Estimates, from a fitted model

For each compound: ML-estimated atomic volume [Å³]; ML-estimated melting point [K]
Pnma RbCaBr3 35 938
Cr₂As₀.₉₇Sb₀.₀₃ 13.8 1436
Cs₃Mn 73 423
ErHSeO₅ 11.9 1065
tetragonal Na₂ZnSnO₄ (I4̄) 14.1 1507
Ge3Ag2As4S14 22 751
LaCe5Sn3 32 1706
Y3B7Rh 11.7 2413
BaZr(PO₄)₂ 14.6 1840
GaH₄Si₄O₆ 13.0 668
Zn2B2O5 10.4 1336
tetragonal Ba₁.₃₉₅Sr₀.₁₅₅Ca₀.₂La₁.₂₅Cu₃O₇.₁ (P4/mmm) 13.3 1660
Ta3FeS6 17.3 1659
InFe 17.5 1209
Ca2SbH4F13 11.8 602
orthorhombic DyMoSi₄ (Pbam) 16.2 1756